Formula; Symmetry; System; Theory; Remark; Result
V2CSe2; P-3m1; -; ML-r2SCAN; -; plasmonic FOM (−Re ε/Im ε) at 633 nm 0.00
B6As; R-3m; vacant As site, at the defect's most favorable μ limit; ML-r2SCAN with HSE06 band edges; further charges may be stable; defect formation energy at the valence band maximum (q = 0) 4.28 eV
Fe13Ir8Ge2B6; Fm-3m; -; ML-r2SCAN; -; Young's modulus E 223 GPa
Ca2Ag6Sn; C2/m; -; ML-r2SCAN; -; reflectance at 550 nm 67.9 %
PrSr4P12; Im-3; -; ML-r2SCAN; -; imaginary part of the interband dielectric function at 5 eV 10.1
PdSc6Te3S2; C2/m; -; ML-r2SCAN; -; lowest principal unscreened plasma frequency 1.69 eV
C7H8I2O4; I4122; -; ML-r2SCAN+rVV10; -; predicted aV (lowest direct gap) 0.87 eV
Mg7Zn26Cr2Fe; Pmmm; -; ML-r2SCAN; -; reflectance at 550 nm 71.9 %